According to ML-DFT-r2SCAN, Al$_{2}$P$_{2}$S$_{5}$Tm$_{2}$Zn$_{2}$ (space group #6) has a hole mass of 0.67 m_e. According to ML-DFT-r2SCAN, BaBi$_{3}$ (space group #12) has a predicted bandgap energy of 0.00 eV. At the ML-r2SCAN+D3 level, glassy Ge$_{0.05}$As$_{0.27}$Se$_{0.61}$S$_{0.07}$ (remark: a learned potential made the glass) shows an energy of formation (E$_{form}$) of -0.05 eV per atom. At the ML-r2SCAN+rVV10 level, the (11-1) facet of Be$_{2}$La$_{4}$O (space group #12) shows an E$_{surf}$ of 0.97 J m⁻².